crystal  symmetry  functional  result
tetragonal LaOF (100)/cubic Ge (110) stack  -  ML-r2SCAN+rVV10 with HSE06 band edges  VBO (LaOF relative to Ge) -3.98 eV
ZrCa6O8  Fm-3m  ML-DD-r2SCANH with spin-orbit coupling  predicted E_g 7.31 eV